According to ML-r²SCAN+rVV10, monolayer α-In2Se3 (octahedral In down) on Sb(0001) has an ideal work of separation (unrelaxed) of 0.29 J/m2.
According to ML-r²SCAN+U, triclinic F$_{5}$O$_{7}$Pd$_{6}$ [P1, triclinic] has a predicted band gap of 0.09 eV.
According to ML-r²SCAN, CrSi on InAlP$_{2}$(001) has a specific interface energy γ$_{i}$ of 1.57 J/m2.
At the ML-PBEsol level, BeW2Nb5O9 [P4/mmm] shows a shear modulus of elasticity of 135 GPa.
According to ML-r²SCAN+rVV10 with HSE06 band edges, rock-salt LiI(100) on an orthorhombic Sr$_{2}$SnS$_{4}$(100) substrate has a VBM of LiI relative to Sr$_{2}$SnS$_{4}$ of 0.36 eV.
According to ML-r²SCAN+rVV10, amorphous Si75Al17Cr8 oxynitride with 45% N (remark: a learned potential made the glass) has a density (d) of 2.95 g/cm^3.
At the ML-r²SCAN level, monoclinic Be$_{5}$NiOSe$_{2}$Te$_{4}$ [P2$_{1}$, monoclinic] shows an E$_{form}$ of -0.73 eV per atom.
At the ML-HSE06 with spin–orbit coupling level, Al0.25Ga0.75Sb/Zn0.875Cd0.125S0.125Te0.875 on GaSb(001) (remark: this method failed a lab check) shows a VBM of Al$_{0.25}$Ga$_{0.75}$Sb relative to Zn$_{0.875}$Cd$_{0.125}$S$_{0.125}$Te$_{0.875}$ of 0.68 eV.